Calculated results with some random noise added

At the approximate HSE06 level, a complex of an O interstitial defect and substitutional Si in germanium shows a pair binding energy (neutral pair from neutral constituents, energy cost of separating the pair) of 0.55 eV.
At the approximate HSE06 level, O vacancy in alpha-Al2O3 in R-3c shows a double donor level (+2/+1) below Ec of 5.04 eV.
According to approximate HSE06, a complex of an Al-on-Zr substitution and an Al-on-Zr substitution in monoclinic zirconia has a pair binding energy (neutral pair from neutral constituents, energy cost of separating the pair) of 2.03 eV.
At the approximate HSE06 level, C on O's site next to Li on Ga's site in beta-Ga2O3 in C2/m (remark: C_O–Li_Ga(-1) has rearranged away from the named sites) shows a pair binding energy (C(O)• + Li(Ga)′′ -> (C(O)–Li(Ga))′, energy cost of separating the pair) of 1.61 eV.
At the approximate r2SCAN level, migration of the Zr interstitial in gallium arsenide (+1 charge state, unpaired electrons: 3) (remark: If the spin changes on the way, to 1 unpaired electrons, the barrier in r2SCAN could be as low as 1.26 eV) shows a migration barrier in all three dimensions of 2.24 eV.
According to approximate HSE06, a complex of a N-on-O substitution and a La-on-Hf substitution in hafnium silicate in I41/amd (remark: the host may rearrange around La_Hf–N_O(+3)) has a pair binding energy (La(Hf)′ + N(O)•••• -> (La(Hf)–N(O))•••, energy cost of separating the pair) of 1.51 eV.
At the approximate HSE06 level, a complex of a vacancy on the O sublattice and a Sc-on-Hf substitution in baddeleyite-type hafnium oxide shows a pair binding energy (Sc(Hf)′ + V(O)′ -> (Sc(Hf)–V(O))′′, energy cost of separating the pair) of -0.31 eV.
At the approximate r2SCAN level, migration of the F interstitial in gallium nitride (-1 charge state) shows a migration energy along [0 0 1] of 1.88 eV.
At the approximate r2SCAN level, migration of the Ti interstitial in bixbyite yttrium oxide (+4 charge state) (remark: r2SCAN's barrier changed by -0.51 eV from the smaller supercell to the larger, so it may not be converged in the cell's size) shows a migration barrier in all three dimensions of 1.2 eV.
At the approximate HSE06 level, Au on Si's site next to N on Si's site in diamond cubic Si in Fd-3m shows a pair binding energy (Au(Si)′ + N(Si)× -> (Au(Si)–N(Si))′, energy cost of separating the pair) of 2.02 eV.
At the approximate HSE06 level, N on P's site next to Si on Ga's site in zinc-blende GaP in F-43m shows an acceptor ionization energy (0/-1) of 1.88 eV.
At the approximate HSE06 level, a complex of a Si-on-Ge substitution and an Al-on-Ge substitution in hexagonal germanium dioxide shows a pair binding energy (neutral pair from neutral constituents, energy cost of separating the pair) of -0.25 eV.
At the approximate HSE06 level, Mg on Al's site next to Mg on Al's site in rhombohedral LaAlO3 in R-3c (remark: the host may rearrange around Mg_Al–Mg_Al(+1); the host may rearrange around Mg_Al–Mg_Al(0)) shows a donor level (+1/0) above Ev of 0.26 eV.
At the approximate HSE06 level, Co migration by the interstitial mechanism in WS2 in P63/mmc (bulk 2H, charge +1, unpaired electrons: 2) shows an Em in the (0 0 1) plane of 0.83 eV.
At the approximate HSE06 level, a complex of a Be-on-Al substitution and a B-on-Al substitution in aluminum nitride shows a pair binding energy (B(Al)× + Be(Al)′ -> (B(Al)–Be(Al))′, energy cost of separating the pair) of -0.13 eV.
According to approximate HSE06, a complex of a vacancy on the Zn sublattice and a N-on-O substitution in IGZO in P2/m (ordered alloy phase) (remark: N_O–v_Zn(+3) can rearrange into a lower defect; the host may rearrange around N_O–v_Zn(+3); N_O–v_Zn can rearrange into a lower defect; N_O(+4) may not be converged) has a pair binding energy (N(O)•••• + V(Zn)′ -> (N(O)–V(Zn))•••, energy cost of separating the pair) of 5.5 eV.